Estimated by a model fitted to DFT

* orthorhombic SrSn(010) deposited on cubic AuZn(111): surrogate r2SCAN+rVV10 work of separation 1.47 J/m²
* Ccce AuSn4(010) on Fm-3m Rh(111): surrogate r2SCAN+rVV10 work of separation 2.98 J/m²